Values estimated by a neural network for materials that may not exist (not simulated directly)

formula	method	remark	static dielectric constant
non-crystalline Zr$_{0.47}$Hf$_{0.38}$Sc$_{0.15}$O$_x$N$_y$ (N/(N+O) = 0.35)	ML-r2SCAN	a learned potential made the glass	25.8
non-crystalline Si$_{0.68}$P$_{0.2}$Y$_{0.12}$O$_{2.04}$	ML-r2SCAN	a learned potential made the glass	5.00
non-crystalline Zn$_{0.63}$Ga$_{0.19}$Sn$_{0.18}$O$_{1.275}$	ML-r2SCAN	a learned potential made the glass	13.4
non-crystalline Si$_{0.45}$La$_{0.37}$Al$_{0.18}$O$_x$N$_y$ (N/(N+O) = 0.39)	ML-r2SCAN	a learned potential made the glass	15.1
amorphous In68Si32 oxide	ML-r2SCAN	a learned potential made the glass	11.9
amorphous Mo76Hf24 oxide	ML-r2SCAN	a learned potential made the glass	12.5
amorphous Zr63Ta37 oxide	ML-r2SCAN	a learned potential made the glass	22.2
non-crystalline H$_6$O$_{63}$Si$_{31}$ (2.788 g/cm3)	ML-r2SCAN	a learned potential made the glass	4.84
amorphous Hf48Li41Zr11 oxide	ML-r2SCAN	a learned potential made the glass	16.7
amorphous Si10Se90	ML-r2SCAN	a learned potential made the glass	7.34
amorphous W oxynitride with 58% N	ML-r2SCAN	a learned potential made the glass	19.0
non-crystalline Zn$_{0.53}$B$_{0.41}$Nb$_{0.06}$O$_{1.295}$	ML-r2SCAN	a learned potential made the glass	9.7
non-crystalline Sn$_{0.73}$La$_{0.14}$Zn$_{0.07}$Ga$_{0.06}$O$_{1.83}$	ML-r2SCAN	a learned potential made the glass	15.6
non-crystalline Ti$_{0.69}$Si$_{0.31}$O$_x$N$_y$ (N/(N+O) = 0.27)	ML-r2SCAN	a learned potential made the glass	19.8
non-crystalline Al$_{0.96}$B$_{0.04}$O$_{1.5}$	ML-r2SCAN	a learned potential made the glass	8.3
non-crystalline Ba$_{0.85}$Na$_{0.15}$O$_{0.925}$	ML-r2SCAN	a learned potential made the glass	17.4